Learned estimates of DFT results (not first-principles results).

[ML-r²SCAN] NbTa₂Te₄ (P6̄): shear modulus = 49.0 GPa
[ML-r2SCAN+rVV10] cubic PbF₂ (110)/monoclinic Pb₂O₃ (101̄) (remark: this method failed a lab check): separation work = 0.76 J/m^2